A fitted model's guesses for possibly hypothetical materials

According to ML-r2SCAN+rVV10 with HSE06 band edges, Pd (111)/K-terminated cubic perovskite-type KMgF3 (001) has a φBn of 5.92 eV.
According to ML-r2SCAN meta-GGA, BaYGe in I4/mmm has a room-temperature resistivity of 144 μΩ-cm.
At the ML-r2SCAN+U level, BiSc3(BO3)4 in C2/c (at 300 K) shows an isotopically pure lattice thermal conductivity of 3.4 W/m-K.
According to ML-r2SCAN+rVV10, a Nb3SeS3(10-12) slab in P63/m has a surface energy σ of 1.01 J/m^2.
At the ML-DD-r2SCANH with spin-orbit coupling level, Al4In3Bi3B2O18 in P2/c shows a predicted band gap Eg of 4.67 eV.
According to ML-r2SCAN meta-GGA, an Y3CuZn3(001) slab in C2/m has an energy of oxygen adsorption with the regularized-restored SCAN (r²SCAN) functional of -2.99 eV.
At the ML-r2SCAN+rVV10 with HSE06 band edges level, a cubic VN (100) contact on orthorhombic Ag2O3 (010) (remark: this method failed a lab check) shows a φBn of 0.28 eV.
At the ML-r2SCAN+rVV10 level, Cmc21 Bi2GeO5(100) on Cm AlGa3N4(010) [wurtzite (11-20)] (remark: this method failed a lab check) shows a work of separation of 2.70 J/m^2.